These calculated values have been blurred a little, so none is exact

| Crystal | Space group | Case | Functional | Remark | Result |
|---|---|---|---|---|---|
| InGaAs2 | P-4m2 | Se migration by the vacancy mechanism, ordered zinc-blende, on As's site, paired with a vacancy of As, charge +2 | approximate r²SCAN | The guest and the vacancy have formal charges of one sign, so they may repel, and be kept together only by the definition | migration barrier within the (0 0 1) plane 2.53 eV |
| Nb | - | v_Nb-mediated Pd_Nb diffusion | approximate r²SCAN | - | Em (3D) 1.62 eV |
| ZnTe | - | Br_i migration, 1+ charge state | approximate HSE | The final single points moved r2SCAN's barrier by -0.15 eV, so it depends on the k-points, or on which electronic state a run finds | Em (3D) 0.3 eV |
| C | Fd-3m | He migration by the interstitial mechanism, diamond-cubic, charge 0 | approximate HSE | - | Em (3D) 1.47 eV |
| WSe2 | P63/mmc | Ar migration by the interstitial mechanism, bulk 2H, charge 0 | approximate r²SCAN | r2SCAN's barrier changed by -0.32 eV from the smaller supercell to the larger, so it may not be converged in the cell's size | migration barrier within the (0 0 1) plane 1.44 eV |
| α-quartz SiO2 | - | Li_i migration, 1+ charge state | approximate r²SCAN | - | migration energy barrier along the [0 0 1] direction 0.53 eV |
| MgO | Fm-3m | Pd migration by the interstitial mechanism, rock-salt, charge 0 | approximate r²SCAN | - | Em (3D) 0.49 eV |
| wurtzite BeO | - | Zr_i migration, 2+ charge state | approximate r²SCAN | If the spin changes on the way, to 2 unpaired electrons, the barrier in r2SCAN could be as low as 1.98 eV | migration barrier within the (0 0 1) plane 2.52 eV |
| ordered zinc blende SiGe | - | S_i migration, neutral charge state | approximate r²SCAN | The program warned of excitonic_instability at the lowest form or on the highest hop, so an electronic state may not be the lowest; At the highest saddle the closed shell isn't the lowest electronic state | Em (3D) 2.43 eV |
| zinc blende BN | - | Ge_i migration, neutral charge state | approximate r²SCAN | - | Em (3D) 6.42 eV |
| ZnO | - | Ni_i migration, 2+ charge state, unpaired electrons: 2 | approximate HSE | - | migration barrier within the (0 0 1) plane 0.9 eV |
| bulk 2H-MoS2 | - | Zn_i migration, 2+ charge state | approximate r²SCAN | - | migration barrier within the (0 0 1) plane 0.45 eV |